# Neural-network predictions for materials that may not exist (not first-principles results)

[ML-DFT (r2SCAN)] Zr2NaTe4 (space group P2/m): density of states at the Fermi level = 0.40 per eV per atom